Estimates from a network trained on simulations for known or invented materials:

Task: estimate the ML-r2SCAN+rVV10 result for 1L-GaTe supported on bismuth(0001).
Answer: rigid work of separation 0.23 J/m^2

Task: estimate the ML-DFT-r2SCAN result for CsLa₅Ge₂Te₄ (No. 164).
Answer: shear modulus 22.5 GPa

Q: What does ML-rev-vdW-DF2 give for TiGeTe₄ (No. 36)?
A: The E_form is -0.40 eV atom⁻¹.

Q: What does ML-r2SCAN+rVV10 with HSE06 band edges give for an As atom occupying a S lattice site in BiInS₃ (No. 62) (remark: further charges may be stable)?
A: The (+1/0) defect level above the top of the valence band is 0.89 eV.

Task: estimate the ML-DFT-r2SCAN result for FrSbO(OH)₄ (No. 2).
Answer: high-frequency dielectric constant 2.66

Task: estimate the ML model of the study of a defect (r2SCAN, against HSE06's band edges) result for Sb on Si's site in SiC (P63mc) (remark: further charges may be stable).
Answer: defect formation energy at mid-gap under the most favorable growth conditions 2.87 eV

Q: What does ML-r2SCAN+rVV10 give for bilayer PdAsS (remark: this method failed a lab check)?
A: The energy per unit area required to separate the layers is 0.458 J/m^2.

Task: estimate the ML-r2SCAN on a learned potential's paths result for O migration by the vacancy mechanism in H31C35Br3O9 (R3) (charge: -2, path: the easiest).
Answer: activation energy for migration 1.18 eV

Q: What does ML-r2SCAN with HSE06's shift give for amorphous Si46Al31Ca23 oxynitride with 9% N (remark: a learned potential made the glass; this method failed a lab check)?
A: The predicted optical band gap E_g from the Tauc plot is 5.93 eV.

Q: What does an ML model of a learned potential give for amorphous Sb33Si12As41Se14?
A: The mass density is 4.96 g/cm^3.

Task: estimate the ML-r2SCANh result for La₄Ce₄O₁₁(O₂) (No. 6).
Answer: predicted energy gap 0.87 eV

Task: estimate the ML-r2SCAN+rVV10 with HSE06 band edges result for P63/mmc Co(0001) on P-3m1 Ba5Ta4O15(0001) (remark: this method failed a lab check).
Answer: barrier height Φ_Bn 0.72 eV

Task: estimate the ML-DFT-HSE06 result for the (010) face of SbBrF₂ (No. 29) (from the bulk band edges).
Answer: E_vac − E_VBM 7.79 eV

Q: What does ML-DFT-r2SCAN give for ScCrRhO₆ (No. 5) (remark: without LO-TO splitting)?
A: The top zone-centre optical mode is 715 cm^-1.

Q: What does ML-DFT-r2SCAN give for ordered Mg₀.₅Zn₀.₅HfAl₄ (No. 44)?
A: The predicted energy gap is 0.00 eV.

Task: estimate the ML-DFT-r2SCAN result for Mg in Co at 600 K.
Answer: segregation free energy at grain boundaries (ΔF_seg) -0.53 eV

Q: What does ML-r2SCAN with hybrid band edges give for a film of amorphous BO₁.₀₉N₀.₂₇ on silicon (remark: a learned potential made the glass; this method failed a lab check)?
A: The CBO (B₁O₁.₀₉N₀.₂₇ relative to Si) is 3.54 eV.

Q: What does ML-r2SCAN+rVV10 give for amorphous Ge19Ga18Ba33Se30 (remark: a learned potential made the glass)?
A: The per-atom formation energy is -1.11 eV atom⁻¹.

Q: What does an ML model of a dielectric-dependent hybrid with spin–orbit coupling give for β-Al0.75In0.25GaO3/β-Al1.5In0.5O3 on β-Al1.25Ga0.75O3(010) (remark: this method failed a lab check)?
A: The CBO (β-Al₁.₅In₀.₅O₃ relative to β-Al₀.₇₅In₀.₂₅GaO₃) is 0.27 eV.

Task: estimate the ML-r2SCAN+U and HSE06 result for FeCoGeO₅ (No. 15).
Answer: high-frequency dielectric constant 4.95

Task: estimate the ML-DFT-r2SCAN result for crystalline Ir3Hf on amorphous HfO2 (remark: a learned potential made the glass; this method failed a lab check).
Answer: Φ_m,eff 4.42 eV

Task: estimate the ML-r2SCAN+U result for MgNi₂F₆ (No. 162).
Answer: conduction-band effective mass 16.2 m0

Q: What does ML-r2SCAN with HSE06 band edges give for Ta on Bi's site in BiTaO4 (P-1) (remark: further charges may be stable)?
A: The (0/-1) defect level above the top of the valence band is 3.81 eV.

Task: estimate the ML-r2SCAN+rVV10 result for the (010) surface of Ag4Se (P21/c).
Answer: surface energy 0.83 J/m^2